Estimates, from a fitted model

# ML-estimated a-axis lattice constant [Å]; ML-estimated volume modulus [GPa]; ML-estimated formation energy [eV atom⁻¹]; ML-estimated melting point [K]; ML-estimated thermal conductivity k [W/(m K)]
YCuNi₃.₆Co₀.₄ (space group P6/mmm) is 5.012, 144, -0.31, 1500, 30.1
Mn₃Sn₀.₈₅Ge₀.₁₅ (space group P6₃/mmc) is 5.885, 67, -0.07, 1300, 3.72
Fe₀.₇₈Cr₁.₂₂O₃ (space group R-3c) is 5.759, 202, -2.12, 2000, 9.6
NaCrNiF₆ (space group Fd-3m) is 7.72, 64, -2.75, 1300, 2.79
GdZnSb₂Ag (space group P-3m1) is 4.552, 55, -0.56, 1200, 1.43
CsLiS (space group P4/nmm) is 4.500, 23.1, -1.42, 1100, 1.18
EuGa₆ (space group P4/nbm) is 5.480, 55, -0.36, 850, 8.8
MnCo₀.₁₁Fe₁.₈₉Si (space group Fm-3m) is 5.745, 216, -0.28, 1700, 13.3